Estimated by a model fitted to DFT

We ran ML-HSE06 on Si at a site normally held by O paired with substitutional La on the Hf site at nearest-neighbour distance in monoclinic HfO2 and found that its association energy for La_Hf(-1) + Si_O(+6) → La_Hf–Si_O(+5) is 1.97 eV.